formula & theory & remark & electron barrier height [eV] \\
\hline
Zr0.6Al0.4O1.1N0.47 gate dielectric on MoS2 monolayer & ML-r²SCAN with hybrid band edges & a learned potential made the glass; this method failed a lab check & 1.64 \\